# Approximate values from a learned model for materials that may not exist (not simulated directly)

Calculations on a Se antisite on the P site in In4HgP4Se (R3m, no. 160) with ML-r2SCAN+rVV10 with HSE06 band edges (remark: further charges may be stable) yield a transition level ε(+/0) measured from the VBM of 1.01 eV.
With ML-r2SCAN+rVV10, we obtain for CdC5ONH4SCl (P-1, no. 2) a mh of 4.0 m_0.